Properties predicted by machine learning (not first-principles results)

compound	method	φBn [eV]
interface between Pd(111) and SnO2(100) (rutile structure)	ML-r²SCAN+rVV10 with HSE06 band edges	0.1
interface between Mo(110) and HfGeO4(112) (scheelite structure)	ML-r²SCAN+rVV10 with HSE06 band edges	2.3
interface between Pt(001) and Cu2O(111) (cuprite structure)	ML-r²SCAN+rVV10 with HSE06 band edges	1.2
interface between Ag(001) and BeAl2O4(100) (olivine structure)	ML-r²SCAN+rVV10 with HSE06 band edges	5.3
interface between Ni(001) and LiTaO3(11−20) (lithium niobate structure)	ML-r²SCAN+rVV10 with HSE06 band edges	1.5
Ru(0001) on MgSiN2(100) (β-NaFeO2 structure)	ML-r²SCAN+rVV10 with HSE06 band edges	3.2
interface between Sn(100) and SiC(10−10) (4H structure)	ML-r²SCAN+rVV10 with HSE06 band edges	1.6
Al(111) on Ta3N5(110) (pseudobrookite structure)	ML-r²SCAN+rVV10 with HSE06 band edges	0.2